The numbers that follow are not calculations or measurements: all are machine-learned estimates of what the specified method would give. Some random noise has been added.

For reference, the estimated r2SCAN best-site segregation energy (interface minus semiconductor interior) for Zn on a host lattice site at the plane of contact between TiAl2 (relaxed from COD 1528043) and Ge(001) (remark: an idealized interface) is -1.6 eV.
What does estimated r2SCAN+rVV10 give for the relaxed interfacial work of separation of an interface holding 1.1e15 atoms/cm² of F between Tl(0001) and TaN-ended ε-TaN-type TaN(11-21) (remark: this method has passed no lab check, and failed one on pairs that react)? about 0.8 J/m².
Note on the Au(111)/PdSi(111) (MnP structure) boundary decorated with 13.5 atoms of Cr per square nanometre (remark: not checked against measurements): relaxed separation energy per unit area with estimated r2SCAN is about 2.68 J/m2.
In estimated r2SCAN, the work of separation (relaxed, with the impurity staying on whichever surface gives the lower energy) associated with CuAu(101) on Li3PO4(110) (lithiophosphate structure) with H at 11.7 atoms per nm² between them (remark: not checked against measurements) is 0.3 J/m2.
Modelling the interface between Cu(111) and Ti-ended 211 MAX-type Ti2SC(0001) containing an amount of C equivalent to 0.33 ML (remark: this method has passed no lab check, and failed one on pairs that react) with estimated r2SCAN+rVV10, one finds that the impurity-modified work of separation is about 3.37 J/m2.
In this work, the work of adhesion (energy per area to part the interface into relaxed surfaces, leaving the impurity where the energy is lower) for the Al(001)/TiO2(110) (rutile structure) interface after the addition of O at an areal density of 12.5 nm^-2 (remark: this method failed a lab check: a work of adhesion's change between two substrates) at the estimated r2SCAN+rVV10 level is 2.8 J/m2.
Estimated interfacial work of separation for the Ag(111)/LaGaO3(010) (orthorhombic perovskite structure) interface after the addition of 4.4e14 atoms/cm² of F (remark: this method failed a lab check: a work of adhesion's change between two substrates) (estimated r2SCAN+rVV10): 1.79 J/m².
For monolayer WS2 with the Mo_W substitutional defect sitting right next to an added Al atom on top of the layer, estimated HSE06 gives the neutral complex binding energy as 1.88 eV.
Property: pair dissociation energy (energy needed to split the neutral pair into isolated neutral defects); system: β-Si3N4 containing one As atom in place of a host Si atom and the Hf_i defect as nearest neighbours; estimated HSE06 value: 1.4 eV.
Applied to the N-on-Si substitution next to the Ga_Si substitutional defect in SiGe, estimated HSE06 gives the pair binding strength (energy by which the neutral pair lies below its separate neutral constituents) as about 1.50 eV.
The short answer is that the estimated r2SCAN dopant segregation energy (positive if the dopant prefers the semiconductor interior to every interface site) for the Ta interstitial at the interface between La3In (relaxed from COD 1538828) and Si(001) (remark: an idealized interface) is -1.8 eV.
At the estimated HSE06 level, the neutral-pair binding energy for zinc-blende GaP containing one As atom in place of a host P atom and a single Zn interstitial as nearest neighbours is about 0.3 eV.
For an interface between CaGe and SiGe(001) containing a single Zn interstitial (remark: an idealized interface), we find the estimated r2SCAN segregation energy (dopant energy at the best interface site minus that inside the semiconductor) to be -2.0 eV.
